The following values are all machine-learning estimates of the named functional's results, rather than calculations or measurements. Some random noise has been added.

With exchange and correlation described by ML-estimated hybrid DFT (HSE06), the binding energy for neutral defects (> 0 is attractive) for the complex formed by N incorporated on the As sublattice and Te incorporated on the As sublattice in cubic BAs is about 1.5 eV.
If you need the binding energy (neutral defects, positive if bound) for a complex of Na in an interstitial position and Nb in an interstitial position (Na_i–Nb_i) in α-quartz germanium oxide (P3121, no. 152), ML-estimated hybrid DFT (HSE06) gives 1.5 eV.
In this work, the binding energy (positive if they attract) (between neutral defects) for the Clᵢ–Niᵢ center in zinc-blende boron arsenide at the ML-estimated hybrid DFT (HSE06) level is 0.7 eV.
The predicted complex binding energy for neutral pair from neutral constituents (positive if bound) for P on Se's site next to interstitial C in 2H-WSe2 (P63/mmc), using ML-estimated hybrid DFT (HSE06), is 1.6 eV.
For a silver–chlorine defect pair (Agᵢ–Cl_O) in beta-Ga₂O₃ (C2/m), the association energy (neutral pair from neutral constituents, isolated defects minus complex) at the ML-estimated hybrid DFT (HSE06) level of theory is -0.7 eV.
Property: E_bind for neutral pair from neutral constituents (isolated defects minus complex); system: Sb on Zn's site next to interstitial Cr in zinc-blende ZnS (F-43m); ML-estimated hybrid DFT (HSE06) value: 1.6 eV.
System: the Ag–Te complex (Ag_i–Te_O) in HfSiO4 (#141); functional: ML-estimated hybrid DFT (HSE06); binding energy (positive if they attract) (between neutral defects): 0.22 eV.
